Output of a DFT surrogate for real and hypothetical materials:

Q: What does ML-r²SCAN give for K4NiP2S8 (space group P-1) (temperature: 300)?
A: The r2SCAN-BTE orientationally averaged lattice thermal conductivity at room temperature in the isotopically pure limit is 0.60 W/m·K.

Q: What does ML-r²SCAN+rVV10 give for BeS (space group F$\bar{4}$3m) (temperature: 300)?
A: The r2SCAN-BTE orientationally averaged lattice thermal conductivity at room temperature in the isotopically pure limit is 186 W/m·K.

Task: estimate the ML-r²SCAN result for BaSrSn4Te4S4 (space group P-1).
Answer: r2SCAN-BTE orientationally averaged lattice thermal conductivity at room temperature in the isotopically pure limit 0.54 W/m·K

Task: estimate the ML-r²SCAN+rVV10 result for CdIn$_{2}$SnP$_{4}$ (space group Pc).
Answer: r2SCAN-BTE orientationally averaged lattice thermal conductivity at room temperature in the isotopically pure limit 24.0 W/m·K

Q: What does ML-r²SCAN give for Sr$_{3}$Mg$_{2}$Sc$_{2}$Pt$_{2}$O$_{11}$ (space group P$\bar{1}$) (temperature: 300 K)?
A: The isotopically pure κ$_{ph}$ is 3.5 W/m·K.

Task: estimate the ML-r²SCAN+rVV10 result for RbAsS2 (space group Cc).
Answer: r2SCAN-BTE orientationally averaged lattice thermal conductivity at room temperature in the isotopically pure limit 0.61 W/m·K

Q: What does ML-r²SCAN give for YScSnAsO8 (space group C2/c) (at 300 K)?
A: The isotopically pure κ$_{ph}$ is 5.7 W/m·K.

Q: What does ML-r²SCAN give for La$_{2}$Tc$_{2}$O$_{7}$ (space group Fd$\bar{3}$m) (temperature: 300)?
A: The r2SCAN-BTE orientationally averaged lattice thermal conductivity at room temperature in the isotopically pure limit is 4.8 W/m·K.

Q: What does ML-r²SCAN give for Ge$_{5}$Si$_{11}$ (space group P1) (temperature: 300 K)?
A: The isotopically pure κ$_{ph}$ is 46 W/m·K.

Q: What does ML-r²SCAN give for Be2SiON2 (space group I-4m2)?
A: The r2SCAN-BTE orientationally averaged lattice thermal conductivity at room temperature in the isotopically pure limit is 180 W/m·K.

Task: estimate the ML-r²SCAN result for Y$_{2}$OS$_{2}$ (space group P2$_{1}$/c) (temperature: 300 K).
Answer: isotopically pure κ$_{ph}$ 4.1 W/m·K

Q: What does ML-r²SCAN give for Ca$_{2}$Ge (space group Pnma) (temperature: 300 K)?
A: The isotopically pure κ$_{ph}$ is 1.82 W/m·K.

Q: What does ML-r²SCAN give for Be$_{8}$GeSi$_{2}$As$_{2}$Se$_{7}$ (space group P$\bar{4}$m2) (temperature: 300)?
A: The r2SCAN-BTE orientationally averaged lattice thermal conductivity at room temperature in the isotopically pure limit is 94 W/m·K.

Q: What does ML-r²SCAN+rVV10 give for PbSn$_{3}$Se$_{4}$ (space group P2$_{1}$/m) (temperature: 300 K)?
A: The isotopically pure κ$_{ph}$ is 1.22 W/m·K.

Q: What does ML-r²SCAN give for Li2CeF6 (space group P-31m) (at 300 K)?
A: The isotopically pure κ$_{ph}$ is 2.79 W/m·K.

Q: What does ML-r²SCAN give for BaNi(PO$_{4}$)F (space group C2/c) (temperature: 300 K)?
A: The isotopically pure κ$_{ph}$ is 1.66 W/m·K.

Q: What does ML-r²SCAN+rVV10 give for Ca$_{3}$AsCl$_{3}$ (space group Pm$\bar{3}$m) (temperature: 300 K)?
A: The isotopically pure κ$_{ph}$ is 4.3 W/m·K.

Q: What does ML-r²SCAN+rVV10 give for CuInGeSe$_{4}$ (space group I$\bar{4}$) (temperature: 300)?
A: The r2SCAN-BTE orientationally averaged lattice thermal conductivity at room temperature in the isotopically pure limit is 5.0 W/m·K.

Q: What does ML-r²SCAN give for RbDyF$_{4}$ (space group P$\bar{1}$) (temperature: 300)?
A: The r2SCAN-BTE orientationally averaged lattice thermal conductivity at room temperature in the isotopically pure limit is 1.67 W/m·K.

Q: What does ML-r²SCAN give for KCaB$_{6}$H$_{24}$N$_{4}$ (space group P2$_{1}$) (temperature: 300 K)?
A: The isotopically pure κ$_{ph}$ is 0.83 W/m·K.

Task: estimate the ML-r²SCAN result for Mg$_{15}$PdS$_{16}$ (space group Pba2) (temperature: 300 K).
Answer: isotopically pure κ$_{ph}$ 7.7 W/m·K

Q: What does ML-r²SCAN give for Sr$_{3}$AlRhO$_{6}$ (space group R$\bar{3}$c) (temperature: 300 K)?
A: The isotopically pure κ$_{ph}$ is 6.0 W/m·K.

Task: estimate the ML-r²SCAN+rVV10 result for Ca$_{3}$Ga$_{3}$As$_{3}$Se$_{8}$S$_{4}$ (space group P4/nbm) (temperature: 300 K).
Answer: isotopically pure κ$_{ph}$ 0.87 W/m·K

Q: What does ML-r²SCAN give for Li$_{8}$Be$_{3}$ZnSn$_{4}$O$_{16}$ (space group P$\bar{3}$m1)?
A: The r2SCAN-BTE orientationally averaged lattice thermal conductivity at room temperature in the isotopically pure limit is 5.3 W/m·K.

Task: estimate the ML-r²SCAN result for Dy$_{7}$O$_{9}$F$_{3}$ (space group P6$_{3}$/mmc).
Answer: r2SCAN-BTE orientationally averaged lattice thermal conductivity at room temperature in the isotopically pure limit 2.64 W/m·K

Task: estimate the ML-r²SCAN result for CaZnSi$_{2}$As$_{4}$ (space group I$\bar{4}$).
Answer: r2SCAN-BTE orientationally averaged lattice thermal conductivity at room temperature in the isotopically pure limit 1.67 W/m·K

Q: What does ML-r²SCAN+rVV10 give for CrSe4 (space group C2/c) (at 300 K)?
A: The isotopically pure κ$_{ph}$ is 2.78 W/m·K.

Q: What does ML-r²SCAN give for K2CuAs (space group Cmcm) (temperature: 300)?
A: The r2SCAN-BTE orientationally averaged lattice thermal conductivity at room temperature in the isotopically pure limit is 1.39 W/m·K.

Q: What does ML-r²SCAN+rVV10 give for Mg$_{2}$SbAsS$_{2}$ (space group P2$_{1}$)?
A: The r2SCAN-BTE orientationally averaged lattice thermal conductivity at room temperature in the isotopically pure limit is 5.1 W/m·K.

Task: estimate the ML-r²SCAN+rVV10 result for NaGdCdS$_{3}$ (space group Cmcm) (temperature: 300 K).
Answer: isotopically pure κ$_{ph}$ 1.32 W/m·K

Q: What does ML-r²SCAN give for BaMgHgGeS$_{4}$ (space group Pc) (temperature: 300 K)?
A: The isotopically pure κ$_{ph}$ is 0.60 W/m·K.

Q: What does ML-r²SCAN+U give for BaMnAs$_{2}$O$_{8}$ (space group P2$_{1}$/c) (temperature: 300 K)?
A: The isotopically pure κ$_{ph}$ is 1.98 W/m·K.